Approximate values from a learned model for real and hypothetical materials (not simulated directly).

With ML-r2SCAN+rVV10, we obtain for the single-layer phosphorene/iridium (110) interface a work of adhesion W_adh for rigid separation of 5.1 J m-2. With ML-r2SCAN+rVV10, we obtain for the single-layer molybdenum disulfide/HfSiS interface a work of adhesion W_adh for rigid separation of 0.3 J m-2. With ML-r2SCAN+rVV10, we obtain for the single-layer tungsten disulfide/vanadium nitride (100) interface a work of adhesion W_adh for rigid separation of 0.6 J m-2. Calculations on the single-layer MoSi2N4/tantalum (100) interface with ML-r2SCAN+rVV10 yield a work of adhesion W_adh for rigid separation of 0.9 J m-2. With ML-r2SCAN+rVV10, we obtain for the single-layer platinum ditelluride/purple plague (111) interface a work of adhesion W_adh for rigid separation of 0.9 J m-2. Calculations on the single-layer antimony telluride/Pt3Sn (111) interface with ML-r2SCAN+rVV10 yield a work of adhesion W_adh for rigid separation of 1.3 J m-2. Calculations on the single-layer antimonene/copper (111) interface with ML-r2SCAN+rVV10 yield a work of adhesion W_adh for rigid separation of 1.2 J m-2. Calculations on the single-layer MoSSe (Se side down)/cadmium (10-10) interface with ML-r2SCAN+rVV10 yield a work of adhesion W_adh for rigid separation of 0.4 J m-2. Calculations on the single-layer arsenene/silver (110) interface with ML-r2SCAN+rVV10 yield a work of adhesion W_adh for rigid separation of 0.8 J m-2. With ML-r2SCAN+rVV10, we obtain for monolayer PtTe2 on Cd(0001) a work of adhesion W_adh for rigid separation of 0.6 J m-2. With ML-r2SCAN+rVV10, we obtain for monolayer PtTe2 on Cr(110) a work of adhesion W_adh for rigid separation of 2.0 J m-2. Calculations on the single-layer tin disulfide/rhenium (0001) interface with ML-r2SCAN+rVV10 yield a work of adhesion W_adh for rigid separation of 6.5 J m-2.